# Estimates from a network trained on simulations for known or invented materials (not simulated directly)

| formula | method | remark | valence-band edge of β-Al0.25In0.25Ga1.5O3 above that of β-Al1.25Ga0.75O3 [eV] |
|---|---|---|---|
| interface of β-Al0.25In0.25Ga1.5O3 with β-(Al0.625Ga0.375)2O3, strained to β-Ga2O3 (001) | an ML model of a dielectric-dependent hybrid + SOC | this method failed a lab check | 0.2 |